At the ML-r2SCAN level, KGaSi3O8 in Pc shows a conduction-band effective mass of 0.52 m_e. At the ML-r²SCAN+rVV10 level, Li6 Mg1 Te4 in Fd3̄m shows a conduction-band effective mass of 0.45 m_e. At the ML-r²SCAN+rVV10 level, Rb2KAg3Se2 in C2 shows a conduction-band effective mass of 0.49 m_e. At the ML-r²SCAN+rVV10 level, KNaPb2Cl6 in R3 shows a conduction-band effective mass of 1.27 m_e. According to ML-r²SCAN+rVV10, Al3AsSe3 in Cm has a conduction-band effective mass of 0.35 m_e. According to ML-r²SCAN+rVV10, C₁₈H₁₆BIrO₄ in Cc has a conduction-band effective mass of 7.2 m_e. According to ML-HSE06 with spin-orbit coupling where it matters, over all directions, Ag2 Ba1 Se4 Si1 in I222 has a conduction-band effective mass of 0.246 m_e. At the ML-r²SCAN+rVV10 level, Bi1 Na1 O4 Ti1 in Pbcm shows a conduction-band effective mass of 1.03 m_e.